Approximate values from a learned model for known or invented materials (not simulated directly)

Compound	Space group	Method	Remark	Estimated VBM–CBM gap [eV]
LiTmAl3GaO8	Fdd2, #43	ML-HSE06	4f levels left out	5.93
MgZrO3	R-3, #148	ML-HSE06	-	6.30
weberite Ca2Sb2O7	-	ML-GW (G0W0 from r2SCAN)	-	4.60
LuCu7O12	Im-3	ML-HSE06	-	1.57